Machine-learning estimates, not calculations

| compound | case | functional | migration barrier [eV] |
|---|---|---|---|
| ZnO | Ge–vacancy pair moving on the Zn sublattice, neutral charge state | surrogate r²SCAN | 1.7 |